Output of a DFT surrogate for real and hypothetical materials (not simulated directly).

Crystal & Theory & Mass density (ρ) [g/cm³] \\
\hline
amorphous Sb66Al28Y6 oxide & an ML model of a learned potential & 4.25 \\
amorphous Si$_{33.3}$Mg$_{2.5}$O$_{54.6}$N$_{9.6}$ & an ML model of a learned potential & 2.40 \\
amorphous germanium-tellurium-selenium (29 at.% Ge, 46 at.% Te and 25 at.% Se) & an ML model of a learned potential & 4.87 \\
amorphous Sb60Ga5Se20S15 & an ML model of a learned potential & 5.43 \\
amorphous silicon-selenium (21 at.% Si and 79 at.% Se) & an ML model of a learned potential & 3.43 \\
amorphous Ga9Si8Te83 & an ML model of a learned potential & 5.30 \\
amorphous Ga8Ge8Se72Te12 & an ML model of a learned potential & 4.41 \\
amorphous Si$_{23.7}$Mg$_{8.9}$La$_{4.4}$O$_{63}$ & an ML model of a learned potential & 2.97 \\